Estimated by a model fitted to DFT

theta-Al2O3, Si_Al-K_Al pair by ML-estimated HSE06 (remark: shallow levels aren't counted) => transition level above valence band (+1/0) 1.22 eV
monoclinic HfO2, Cr_i-Lu_Hf pair by ML-estimated HSE06 (remark: shallow levels aren't counted) => transition level above valence band (0/-1) 4.03 eV
GaN, S_N-Ni_Ga pair by surrogate HSE06 (remark: shallow levels aren't counted) => transition level above valence band (+1/0) 0.45 eV
Ge, H_i-Pt_Ge pair by ML-HSE06 (remark: shallow levels aren't counted) => transition level above valence band (+1/0) 0.06 eV
Si, Sn_Si-Pd_Si pair by ML-HSE06 (remark: shallow levels aren't counted) => transition level above valence band (0/-1) 0.97 eV
rhombohedral perovskite LaAlO3, Ni_i-Ti_La pair by surrogate HSE06 (remark: shallow levels aren't counted) => transition level above valence band (+2/+1) 2.77 eV
hafnon (HfSiO4), Nb_Hf-Ga_Hf pair by ML-HSE06 (remark: shallow levels aren't counted) => transition level above valence band (+1/0) 0.38 eV
ZnO, H_i-Mo_Zn pair by ML-predicted HSE06 (remark: shallow levels aren't counted) => transition level above valence band (+2/+1) 2.13 eV